| formula | symmetry | system | functional | ionization potential [eV] |
|---|---|---|---|---|
| mercurous tungstate(010) | C2/c | - | ML-DFT (r2SCAN) | 7.02 |
| KNaCuP | P21/m | (100) surface | ML-DFT (r2SCAN) | 1.67 |
| NaNiO2 | P-1 | (100) surface | ML-r2SCAN+U+rVV10 | 4.40 |
| CuSrLiGeTe4(100) | I-4 | - | ML-r2SCAN+rVV10 | 5.05 |
| CrCa2O5(010) | P2_1/c | - | ML-DFT (r2SCAN) | 6.35 |
| Mg2GaZn4Au3Li10As10(310) | C222 | - | ML-DFT (r2SCAN) | 4.08 |
| InTl2SbS4(01-18) | R-3m | - | ML-DFT (r2SCAN) | 4.79 |
| Lu2MnO4 | Cmce | (311) surface | ML-DFT (r2SCAN) | 4.04 |
| GeSiN2(110) | I-42d | - | ML-DFT (r2SCAN) | 5.40 |
| FeZrSbO6 | P42nm | (110) surface | ML-r2SCAN+U | 7.39 |
| MnFr2Br4(011) | P2_1/m | - | ML-r2SCAN+U+rVV10 | 5.66 |
| cadmium indium selenide(0001) | R-3m | - | ML-r2SCAN+rVV10 | 5.26 |